Learned estimates of DFT results (not first-principles results)

We ran ML-RPBE on the (10-10) surface of PdAl6Si2 (P-62m) and found that its OH adsorption energy (RPBE) is -1.36 eV.
We ran ML-DFT-r2SCAN on the (312) facet of V6GaGe (Pm-3) and found that its E_surf is 2.35 J/m².